Within ML-DFT (r2SCAN), cubic MoCa$_2$Ba$_2$H$_2$O$_8$ [Fm$\bar{3}$m] is found to have a hole mass of 3.4 m_e.

monoclinic C$_8$H$_{10}$Cl$_2$N$_6$Zn [C2/c] was studied in ML-r2SCAN+rVV10, where its hole mass equals 8.7 m_e.

Within ML-r2SCAN+rVV10, orthorhombic SnGa$_8$MgO$_{14}$ [C222] is found to have a hole mass of 4.8 m_e.

rhombohedral Si$_2$PbAu$_2$O$_8$ [R$\bar{3}$m] was studied in ML-DFT (r2SCAN), where its hole mass equals 3.3 m_e.

rhombohedral ordered Hf$_{0.5}$Ti$_{1.5}$ReO$_6$ [R$\bar{3}$m] was studied in ML-DFT (r2SCAN), where its hole mass equals 1.81 m_e.

Within ML-DFT (r2SCAN), orthorhombic CsBrCl$_4$ [Immm] is found to have a hole mass of 2.69 m_e.

Within ML-r2SCAN+rVV10, triclinic C$_{12}$H$_{16}$Cl$_2$MnN$_2$O$_3$ [P$\bar{1}$] is found to have a hole mass of 23.1 m_e.

Within ML-r2SCAN+U, orthorhombic NH$_6$VP$_2$O$_6$ [Cmc2$_1$] is found to have a hole mass of 7.7 m_e.

cubic BeLiAs [F$\bar{4}$3m] was studied in ML-DFT (r2SCAN), where its hole mass equals 0.35 m_e.

Within ML-r2SCAN+rVV10, C24H30Cl2Br2O6 [P-1] is found to have a hole mass of 10.1 m_e.

Within ML-r2SCAN+rVV10, rhombohedral SnPbHg$_2$Br$_6$ [R3] is found to have a hole mass of 1.00 m_e.

Within ML-r2SCAN+rVV10, trigonal In$_3$SBr$_7$ [P3m1] is found to have a hole mass of 3.8 m_e.

Within ML-r2SCAN+rVV10, orthorhombic Be$_2$BaSe$_3$ [Cmcm] is found to have a hole mass of 0.65 m_e.

orthorhombic ordered YI$_{1.5}$Cl$_{1.5}$ [Cmm2] was studied in ML-r2SCAN+rVV10, where its hole mass equals 1.27 m_e.

orthorhombic InCePbN$_3$ [Cmcm] was studied in ML-r2SCAN+rVV10, where its hole mass equals 1.02 m_e.

tetragonal ErPr$_2$CeO$_6$ [P4/mbm] was studied in ML-DFT (r2SCAN), where its hole mass equals 27.1 m_e.